Machine-learning estimates, not calculations

| Compound | Functional | Work of separation W_sep [J m-2] |
|---|---|---|
| Mo3Ga(110) [Pm-3n] on top of Ag(111) [Fm-3m] | ML-r²SCAN+rVV10 | 2.88 |
| Pnma SrZrO3(001) on F-43m CdS(110) | ML-r²SCAN+rVV10 | 1.18 |